Rough figures, taken from calculations and perturbed at random

crystal, symmetry, system, method, ΔE_m for 3D migration [eV]
ZnS, F-43m, "Sc migration by the vacancy mechanism, zinc-blende, on Zn's site, paired with a vacancy of Zn, charge -1", approximate r²SCAN, 1.42